ErGa2 on GaN(0001) by ML-r²SCAN with HSE06 band edges (remark: this method failed a lab check; 4f levels left out) → electron barrier height 0.82 eV
RhAs in contact with CdZnTe2 (001) by ML-r²SCAN with HSE06 band edges (remark: this method failed a lab check) → electron barrier height 0.78 eV
HfNi2Ga in contact with 4H-SiC (000-1) by ML-r²SCAN with HSE06 band edges (remark: this method failed a lab check) → electron barrier height 1.38 eV
TaRu in contact with diamond (001) by ML-r²SCAN with HSE06 band edges (remark: this method failed a lab check) → electron barrier height 4.16 eV
CoSi in contact with c-BN (001) by ML-r²SCAN with HSE06 band edges (remark: this method failed a lab check) → electron barrier height 3.07 eV
Ru2Si on AlAs(001) by ML-r²SCAN with HSE06 band edges (remark: this method failed a lab check) → electron barrier height 0.90 eV
YZn3 in contact with β-Ga2O3 (100) by ML-r²SCAN with HSE06 band edges (remark: this method failed a lab check) → electron barrier height 0.05 eV
Ti3AlC2 in contact with O-terminated diamond (001) by ML-r²SCAN with HSE06 band edges (remark: this method failed a lab check) → electron barrier height 3.60 eV
CoSi2 in contact with AlGaN2 (10-10) by ML-r²SCAN with HSE06 band edges (remark: this method failed a lab check) → electron barrier height 1.57 eV
Zr3Au in contact with ZnSe (110) by ML-r²SCAN with HSE06 band edges (remark: this method failed a lab check) → electron barrier height 0.51 eV
LaPd5 on N-terminated diamond(111) by ML-r²SCAN with HSE06 band edges (remark: this method failed a lab check) → electron barrier height 0.87 eV
Au5Sn in contact with CdZnTe2 (110) by ML-r²SCAN with HSE06 band edges (remark: this method failed a lab check) → electron barrier height 0.72 eV